Estimates for ideal, clean interfaces

tetragonal Hf5Te4(110)/TaN(11-20) (P-6m2) by ML-r2SCAN+rVV10 → work of separation (WoS) 2 J/m^2
hexagonal NbAu2(11-20)/cubic LaRu2(110) by ML-r2SCAN+rVV10 → work of separation (WoS) 3.8 J/m^2
tetragonal CdSnP2(110)/tetragonal CuInSe2(110) by ML-r2SCAN+rVV10 → work of separation (WoS) 1.3 J/m^2
I41/amd Sn(110) on Fm-3m Cu(100) by ML-r2SCAN+rVV10 → work of separation (WoS) 2.1 J/m^2
L12 ThRh3(100)/fcc Pd(111) by ML-r2SCAN+rVV10 → work of separation (WoS) 3.8 J/m^2
Cmcm FeAl6(100) on P42/mnm CrO2(110) by ML-r2SCAN+rVV10 → work of separation (WoS) 2.8 J/m^2
monoclinic Ni3Sn4(001)/rock-salt PaAs(100) by ML-r2SCAN+rVV10 → work of separation (WoS) 1.9 J/m^2
Fd-3m LuIr2(100) on Pnma TiSi(110) by ML-r2SCAN+rVV10 → work of separation (WoS) 4 J/m^2